crystal  symmetry  method  mean electron mass [m_e]
SrBa₃Te₄  #65  ML-r2SCAN+rVV10  0.4